Surrogate-model predictions for possibly hypothetical materials (not simulated directly)

At the ML-r²SCAN with HSE06's shift level, amorphous La44Si36Cr20 oxynitride with 12% N (remark: a learned potential made the glass; this method failed a lab check) shows an estimated Tauc gap of 4.1 eV.